- cubic lanthanum monoselenide (100)/monoclinic titanium trisulfide (001) stack: ML-r2SCAN+rVV10 with HSE06 band edges (remark: this method failed a lab check) n-type Schottky barrier height 0.18 eV
- interface between CuAu(101) and zirconium carbide (110): ML-r2SCAN+rVV10 (remark: this method failed a lab check) work of separation 3.08 J/m2
- orthorhombic Sm2IBrO2 (space group Cmc2_1, No. 36): ML-DFT-HSE06 ion-clamped dielectric constant 4.11
- Mg0.125Zn0.875O/Al0.75Ga0.25N heterostructure on a (10−10) GaN substrate: ML-HSE06 + SOC (remark: this method failed a lab check) valence band offset Ev(Mg0.125Zn0.875O) − Ev(Al0.75Ga0.25N) 0.41 eV
- monoclinic ZnInSnRhO6 (space group Cm, No. 8): ML-r2SCAN+rVV10 predicted bandgap 0.99 eV
- tetragonal Sr-Mg-In compound Sr5Mg4In4 (space group I4/m, No. 87): ML-DFT-r2SCAN plasma frequency 2.81 eV
- monoclinic EuCl3O9 (space group Cm, No. 8): ML-DFT-HSE06 predicted bandgap 2.05 eV
- hexagonal Pd-Rh compound Pd2Rh (space group P-62m, No. 189): ML-r2SCAN, from the Fermi surface ⟨ωp⟩ 5.54 eV
- rhombohedral HgPtF6 (mercury platinum fluoride) (space group R-3, No. 148), (11-26) surface, from the bulk band edges: ML-DFT-r2SCAN IP 8.57 eV
- In0.5Al0.0625Ga0.4375As/Hg0.625Zn0.375S0.1875Se0.625Te0.1875 on InP(001): ML-HSE06 + SOC (remark: this method failed a lab check) valence band offset Ev(In0.5Al0.0625Ga0.4375As) − Ev(Hg0.625Zn0.375S0.1875Se0.625Te0.1875) 0.14 eV
- niobium tantalum oxide glass (Ta/(Nb+Ta) = 0.08): ML-r2SCAN+rVV10 (remark: a learned potential made the glass) ΔEf -2.86 eV atom⁻¹
- tetragonal Hf-Nb-Mo-W compound Hf3NbMo9W (space group P4mm, No. 99): ML-DFT-r2SCAN formation enthalpy -0.10 eV atom⁻¹
- BaTiP2S8 (space group P-3), (0001) surface, from the bulk band edges: ML-DFT-r2SCAN IP 5.32 eV
- TiAl(101) on B2O3(01−11) (trigonal boria structure): ML-r2SCAN+rVV10 (remark: this method failed a lab check) work of separation 0.57 J/m2
- rhombohedral Sr2Pd3Ge (strontium palladium germanide) (space group R-3m, No. 166): ML-DFT-r2SCAN shear modulus G 26.9 GPa
- Sc5Tm4 (space group I4/mmm), (110) surface: ML-DFT-r2SCAN surface energy 1.13 J/m2
- triclinic NaCuF6 (sodium copper fluoride) (space group P-1, No. 2), (011) surface: ML-r2SCAN+U+rVV10 IP 9.55 eV
- Ag8Cu7InAl16S32 (space group Cm): ML-r2SCAN and r2SCAN+rVV10 static relative permittivity 8.7
- Al0.8125Ga0.1875P/Si0.125Ge0.875 heterostructure on a (110) Si0.4375Ge0.5625 substrate: ML-HSE06 + SOC (remark: this method failed a lab check) valence band offset Ev(Al0.8125Ga0.1875P) − Ev(Si0.125Ge0.875) -1.50 eV
- C7H16N2O4S (space group P21/c): ML-G0W0 with spin-orbit coupling predicted bandgap 8.54 eV
- InTiN2 (space group Pna21), (010) surface: ML-DFT-r2SCAN surface energy 1.07 J/m2
- interface between silver(111) and lithium fluoride (001): ML-r2SCAN+rVV10 with HSE06 band edges n-type Schottky barrier height 6.25 eV
- orthorhombic YGe3N5 (space group Pna2_1, No. 33): ML-DFT-r2SCAN B0 136 GPa
- Mg8Sc15GaO32 (space group R-3m): ML-PBE0 (remark: without LO-TO splitting) highest Γ-point phonon frequency 675 cm⁻¹